Read every value below as a machine-learned estimate of what the stated method would give, not as a calculation or measurement. Some random noise has been added.

Estimated bulk-to-interface segregation energy for an interface between titanium monoboride and silicon(110) containing substitutional Ge on the Si site (remark: an idealized interface) (ML-predicted r²SCAN): 0.1 eV.
Method: ML-predicted r²SCAN; property: interface segregation energy (lowest-energy interface site minus semiconductor bulk site); structure: one Be atom in place of a host Si atom at the junction of zirconium monogermanide and silicon(111) (remark: an idealized interface); value: -2.8 eV.
When Hf on the W sublattice immediately neighbouring an empty W lattice site in 1L-WS$_2$ is treated with ML-predicted HSE06, the pair stabilization energy (energy saved by combining two neutral defects into a neutral complex) is 0.39 eV.
For the molybdenum/silicon(111) interface with a single B atom replacing Si (remark: an idealized interface), the interfacial segregation energy (energy at the preferred interface site, taking the semiconductor interior as zero) at the ML-predicted r²SCAN level of theory is -0.7 eV.
For an interstitial Co atom attached to the vacancy-dopant cluster AsV in germanium, we find the ML-predicted HSE06 interstitial binding energy (relative to the existing neutral cluster and a distant neutral interstitial, positive if bound) to be about 3.8 eV.
For reference, the ML-predicted HSE06 binding energy Eb (positive if bound) for neutral pair from neutral constituents for a defect pair of B incorporated on the Si sublattice and Au incorporated on the Ge sublattice in zinc-blende Si0.5Ge0.5 (F-43m, an ordered alloy) is about 0.07 eV.
Result for a single B interstitial at the plane of contact between gadolinium monosilicide and SiGe(001) (remark: an idealized interface), ML-predicted r²SCAN level, bulk-to-interface transfer energy (dopant energy at the best interface site minus that in the semiconductor): about -3.56 eV.
The ML-predicted r²SCAN number for the interfacial segregation energy (energy at the preferred interface site, taking the semiconductor interior as zero) of the H interstitial at the NbGa$_3$ (relaxed from COD 8107412)/SiGe(001) interface (remark: an idealized interface) is about -1.15 eV.
If you need the work of separation (relaxed, with the impurity staying on whichever surface gives the lower energy) for molybdenum(110)/lanthanum oxyorthosilicate (100) (X1 oxyorthosilicate type) with 7.6 atoms of B per square nanometre between film and substrate (remark: not checked against measurements), ML-predicted r²SCAN gives 0.95 J m-2.
System: Te at a site normally held by Si placed at the copper-on-silicon(001) interface (remark: an idealized interface); functional: ML-predicted r²SCAN; dopant segregation energy: -1.8 eV.
Question: For an interface between YRh and silicon(001) containing a single Pt interstitial (remark: an idealized interface), what is the solute segregation energy (energy with the dopant at its preferred interface site less that with it in the semiconductor) in ML-predicted r²SCAN? Answer: -2.3 eV.
